cubic CdF$_2$(110) on top of perovskite LaRhO$_3$(001), lattice match 3; ML-r2SCAN+rVV10; dipole potential step across the interface: -0.56 eV
orthorhombic W$_2$C(101) on top of rhombohedral Al$_2$O$_3$(01$\bar{1}$2); ML-r2SCAN+rVV10; dipole potential step across the interface: 0.73 eV
hexagonal GaN(10$\bar{1}$0) on top of rhombohedral Ga$_2$O$_3$(01$\bar{1}$2), lattice match 3; ML-r2SCAN+rVV10; dipole potential step across the interface: -0.13 eV
β-Mo$_2$N(001) on top of orthorhombic Rb$_2$S$_3$(110); ML-r2SCAN+rVV10; dipole potential step across the interface: 0.42 eV
cubic NaCl(100) on top of Ca$_5$Nb$_4$O$_{15}$(0001) (P$\bar{3}$m1); ML-r2SCAN+rVV10; dipole potential step across the interface: 0.73 eV
Cmc21 Bi2SiO5(100) on R-3c Ga2O3(0001); ML-r2SCAN+rVV10; dipole potential step across the interface: 0.07 eV
orthorhombic NiGe(001) on top of stannite Ag$_2$ZnSnS$_4$(001); ML-r2SCAN+rVV10; dipole potential step across the interface: 0.23 eV
monoclinic Ni$_5$Ge$_3$(001) on top of TiO$_2$(101) (I4$_1$/amd); ML-r2SCAN+rVV10; dipole potential step across the interface: -0.53 eV
P4/nmm SnO(001) on P-421m BaTe3(001), fit 3; ML-r2SCAN+rVV10; dipole potential step across the interface: -0.62 eV
monoclinic CuNbO$_3$(110) on top of cubic CdTe(110); ML-r2SCAN+rVV10; dipole potential step across the interface: 0.45 eV
R-3m Sb(0001) on P63/mmc WS2(0001); ML-r2SCAN+rVV10; dipole potential step across the interface: -0.17 eV
rock-salt LiH(100) on top of monoclinic AlNbO$_4$(001); ML-r2SCAN+rVV10; dipole potential step across the interface: -0.61 eV
tetragonal LuPO$_4$(100) on top of β-Ba$_2$TiO$_4$(10$\bar{1}$); ML-r2SCAN+rVV10; dipole potential step across the interface: 1.64 eV
tetragonal BaCu$_2$O$_2$(101) on top of zircon-type NbBO$_4$(100); ML-r2SCAN+rVV10; dipole potential step across the interface: -2.04 eV
orthorhombic Nb$_5$B$_6$(010) on top of cubic BeS(110); ML-r2SCAN+rVV10; dipole potential step across the interface: -0.50 eV
Pm-3m ScPt3(110) on P21/c TaON(111); ML-r2SCAN+rVV10; dipole potential step across the interface: -0.46 eV
triclinic In$_4$Sn$_3$O$_{12}$(001) on top of anti-Ruddlesden-Popper Ca$_4$P$_2$O(110); ML-r2SCAN+rVV10; dipole potential step across the interface: 2.36 eV
tetragonal CdZnTe$_2$(100) [zincblende (110)] on top of cubic Lu$_2$O$_3$(100); ML-r2SCAN+rVV10; dipole potential step across the interface: 0.85 eV
cubic CdTe(110) on top of cubic Si(100), lattice match 4; ML-r2SCAN+rVV10; dipole potential step across the interface: -0.44 eV
trirutile ZnSb$_2$O$_6$(100) on top of tetragonal InGaAs$_2$(001) [zincblende (100)]; ML-r2SCAN+rVV10; dipole potential step across the interface: 1.67 eV
cubic RuAl(110) on top of half-Heusler DyNiSb(110); ML-r2SCAN+rVV10; dipole potential step across the interface: 1.25 eV
tetragonal Cu$_2$HgSiTe$_4$(110) on top of tetragonal GeO$_2$(100); ML-r2SCAN+rVV10; dipole potential step across the interface: -0.88 eV
rhombohedral La$_2$GeI$_2$(0001) on top of orthorhombic V$_2$MoO$_8$(010); ML-r2SCAN+rVV10; dipole potential step across the interface: -1.78 eV
zircon-type NbBO$_4$(110) on top of trigonal Ge$_2$As$_2$Te$_5$(0001); ML-r2SCAN+rVV10; dipole potential step across the interface: 0.59 eV
cubic TiW(111) [bcc (111)] on top of tetragonal HgCdTe$_2$(001) [zincblende (100)]; ML-r2SCAN+rVV10; dipole potential step across the interface: -0.81 eV
orthorhombic Co$_2$Si(101) on top of tetragonal HfO$_2$(101), lattice match 3; ML-r2SCAN+rVV10; dipole potential step across the interface: 0.51 eV
hexagonal TaSi$_2$(10$\bar{1}$0) on top of cubic MnS(100); ML-r2SCAN+rVV10; dipole potential step across the interface: -0.08 eV
monoclinic TaAs$_2$(10$\bar{1}$) on top of half-Heusler YNiSb(110); ML-r2SCAN+rVV10; dipole potential step across the interface: 1.58 eV
Pnnm FeP2(101) on P-3m1 HfSe2(0001); ML-r2SCAN+rVV10; dipole potential step across the interface: -0.10 eV
hexagonal PtSn(10$\bar{1}$0) on top of tetragonal BaO$_2$(001); ML-r2SCAN+rVV10; dipole potential step across the interface: 0.90 eV
4H SiC(10$\bar{1}$0) on top of cubic AlAs(110); ML-r2SCAN+rVV10; dipole potential step across the interface: 0.39 eV
hexagonal Ru(10$\bar{1}$0) on top of rhombohedral BaTiO$_3$(11$\bar{2}$0); ML-r2SCAN+rVV10; dipole potential step across the interface: 1.05 eV